Learned estimates of DFT results for materials that may not exist.

Task: estimate the ML-r²SCAN result for the crystalline Ni3AlN4/a-Al2O3 interface (remark: a learned potential made the glass).
Answer: unrelaxed work of separation 1.51 J/m²

Task: estimate the ML-r²SCAN result for TlAl on amorphous HfSiO4 (remark: a learned potential made the glass).
Answer: unrelaxed work of separation 0.51 J/m²

Q: What does ML-r²SCAN give for the crystalline Ru3ZrC4/a-HfO2 interface, with 4.5 O/nm² at the interface (remark: a learned potential made the glass)?
A: The unrelaxed work of separation is 3.12 J/m².

Q: What does ML-r²SCAN give for the Ru3Sn/a-HfO2 interface (remark: a learned potential made the glass)?
A: The unrelaxed work of separation is 0.77 J/m².

Q: What does ML-r²SCAN give for the Os/a-HfSiO4 interface (remark: a learned potential made the glass)?
A: The unrelaxed work of separation is 1.08 J/m².

Task: estimate the ML-r²SCAN result for the Ta3Ag/a-Al2O3 interface (remark: a learned potential made the glass).
Answer: unrelaxed work of separation 1.54 J/m²

Task: estimate the ML-r²SCAN result for the crystalline AgPb/a-HfO2 interface (remark: a learned potential made the glass).
Answer: unrelaxed work of separation 0.23 J/m²

Task: estimate the ML-r²SCAN result for crystalline NbZrC2 on amorphous HfO2 with 7 O/nm² between them (remark: a learned potential made the glass).
Answer: unrelaxed work of separation 2.59 J/m²

Task: estimate the ML-r²SCAN result for the CdMo/a-SiO2 interface (remark: a learned potential made the glass).
Answer: unrelaxed work of separation 0.22 J/m²

Task: estimate the ML-r²SCAN result for the W3Fe/a-Al2O3 interface (remark: a learned potential made the glass).
Answer: unrelaxed work of separation 2.51 J/m²

Task: estimate the ML-r²SCAN result for the Ir3Si/a-ZrO2 interface (remark: a learned potential made the glass).
Answer: unrelaxed work of separation 1.92 J/m²

Task: estimate the ML-r²SCAN result for ZrFe on amorphous HfO2 (remark: a learned potential made the glass).
Answer: unrelaxed work of separation 3.36 J/m²

Task: estimate the ML-r²SCAN result for the crystalline Ru3ZrC4/a-HfO2 interface (remark: a learned potential made the glass).
Answer: unrelaxed work of separation 2.18 J/m²

Task: estimate the ML-r²SCAN result for the crystalline Mn3HfRe4/a-HfO2 interface, with 4.5 O/nm² at the interface (remark: a learned potential made the glass).
Answer: unrelaxed work of separation 3.24 J/m²

Task: estimate the ML-r²SCAN result for IrY on amorphous ZrO2 (remark: a learned potential made the glass).
Answer: unrelaxed work of separation 3.56 J/m²

Task: estimate the ML-r²SCAN result for the crystalline W3Ru/a-ZrO2 interface (remark: a learned potential made the glass).
Answer: unrelaxed work of separation 3.07 J/m²

Task: estimate the ML-r²SCAN result for the crystalline NbAlN2/a-HfSiO4 interface, with 2 O/nm² at the interface (remark: a learned potential made the glass).
Answer: unrelaxed work of separation 2.78 J/m²

Q: What does ML-r²SCAN give for the crystalline Nb3Cr/a-Al2O3 interface (remark: a learned potential made the glass)?
A: The unrelaxed work of separation is 3.06 J/m².

Q: What does ML-r²SCAN give for largely disordered RuZr on amorphous Al2O3 with 7 O/nm² between them (remark: a learned potential made the glass)?
A: The unrelaxed work of separation is 3.11 J/m².

Task: estimate the ML-r²SCAN result for the MnTa/a-ZrO2 interface, with 2 O/nm² at the interface (remark: a learned potential made the glass).
Answer: unrelaxed work of separation 3.59 J/m²

Task: estimate the ML-r²SCAN result for the crystalline NbPtC2/a-Al2O3 interface (remark: a learned potential made the glass).
Answer: unrelaxed work of separation 1.13 J/m²

Q: What does ML-r²SCAN give for Ir3Y on amorphous HfSiO4 with 2 O/nm² between them (remark: a learned potential made the glass)?
A: The unrelaxed work of separation is 2.06 J/m².

Task: estimate the ML-r²SCAN result for the Zn3Sb/a-HfO2 interface (remark: a learned potential made the glass).
Answer: unrelaxed work of separation 0.84 J/m²

Task: estimate the ML-r²SCAN result for the crystalline Ti3Au/a-SiO2 interface (remark: a learned potential made the glass).
Answer: unrelaxed work of separation 2.75 J/m²